Within ML-r2SCAN+rVV10, CuZn(110) deposited on TiSi2(010) (C54 structure) (remark: this method failed a lab check) is found to have a W_sep of 2.68 J m⁻².

Ga(010) deposited on YSi(010) (CrB type) was studied in ML-r2SCAN+rVV10 (remark: this method failed a lab check), where its W_sep equals 1.97 J m⁻².

Within ML-r2SCAN+rVV10, Fe(110) on SnO2(101) (rutile structure) (remark: this method failed a lab check) is found to have a W_sep of 2.95 J m⁻².

Within ML-r2SCAN+rVV10, Ce(001) deposited on NiSi(011) (MnP type) (remark: this method failed a lab check) is found to have a W_sep of 3.28 J m⁻².